Estimates from a network trained on simulations (not simulated directly):

Compound, Symmetry, Theory, Result
double perovskite Ca2CoO6W, -, ML-r2SCAN+U, estimated energy band gap 2.82 eV
orthorhombic AlCaF6Na, "Pnma, orthorhombic", ML-DFT-r2SCAN, optical dielectric constant calculated with r2SCAN 1.95
tetragonal NaRb8SnTi8, "I4, tetragonal", ML-r2SCAN+rVV10, estimated energy band gap 0.00 eV
C9H11AgP2O5, P21, ML-r2SCAN+rVV10, CBM effective mass 4.0 mₑ